formula	symmetry	case	functional	remark	result
HfGa2O5	#9	-	an ML model of an optimally tuned hybrid with spin-orbit coupling	-	estimated band gap Eg 5.9 eV
amorphous Ti53Si47 oxynitride with 14% N	-	-	an ML model of a learned potential	-	mass density (ρ) 3.2 g/cc
amorphous B59Al41 oxynitride with 38% N	-	-	ML-r2SCAN+rVV10	a learned potential made the glass	mass density (ρ) 2.5 g/cc
AlY4	#87	-	ML-DFT-r2SCAN	-	electrical resistivity at 300 K 86 micro-ohm cm
ordered AlSb0.25As0.75	#215	migration of the Al interstitial, ion charge: 3, path: the easiest	ML-r2SCAN+rVV10 on a learned potential's paths	-	migration energy ΔEm 0.8 eV
TaZr5Lu2N8	#189	-	ML-DFT (LDA)	-	heat of formation -2.0 eV atom⁻¹
Ba5CaMg3	P63/mcm	-	ML-DFT-r2SCAN	-	estimated band gap Eg 0.0 eV
interface between Zr5Pb3 and H-terminated diamond(001)	-	-	ML-r2SCAN with HSE06 band edges	this method failed a lab check	Schottky barrier to the conduction band 4.8 eV